ML-DFT-r2SCAN gives the (001) surface of Pb(PO4)F (P4/n) an ionization energy of 8.89 eV.

ML-r2SCAN+rVV10 gives the (211) surface of BaHgSe2 (No. 62) an ionization energy of 5.00 eV.

ML-DFT-r2SCAN predicts that the (010) surface of Cd3Nb4O12F2 (No. 15) has an ionization energy of 7.45 eV.

ML-DFT-r2SCAN predicts that the (100) surface of PbGaF5 (No. 19) has an ionization energy of 8.15 eV.

ML-DFT-r2SCAN predicts that the (001) surface of HBO2 (No. 5) has an ionization energy of 8.03 eV.

ML-r2SCAN+rVV10 gives the (011) surface of CdZn2TeSe2 (No. 44) an ionization energy of 5.75 eV.

ML-DFT-r2SCAN gives the (0001) surface of Zn2InPSe2 (No. 156) an ionization energy of 5.63 eV.

ML-r2SCAN+rVV10 predicts that the (3-1-21) surface of CaRh2TeO6 (No. 146) has an ionization energy of 4.54 eV.